A fitted model's guesses for possibly hypothetical materials

Calculations on CaAl<sub>4</sub>SbAs<sub>3</sub> [P-4m2, No. 115] with ML-GW (G₀W₀@r2SCAN) yield an estimated minimum direct band gap with spin-orbit coupling of 1.48 eV.
With ML-HSE06 hybrid DFT, we obtain for InSbF<sub>6</sub> [P1, No. 1] an estimated minimum direct band gap with spin-orbit coupling of 5.29 eV.
Calculations on Cs<sub>4</sub>ZnSb<sub>2</sub> [R-3m, No. 166] with ML-HSE06 hybrid DFT yield an estimated minimum direct band gap with spin-orbit coupling of 1.53 eV.
With ML-r2SCAN+rVV10, we obtain for potassium tetrafluoroiodate (KIF<sub>4</sub>) [I4/mcm, No. 140] an estimated minimum direct band gap with spin-orbit coupling of 3.43 eV.